Estimates for ideal, clean interfaces

Compound  Method  Interface separation energy [J m-2]
P4/mmm TiAl(110) on Pm-3m CoGa(110)  surrogate r2SCAN+rVV10  3.3
TiAlN₂(110) (P4/mmm) [rock salt (100)] grown on ZrSi₂(010) (Cmcm)  surrogate r2SCAN+rVV10  2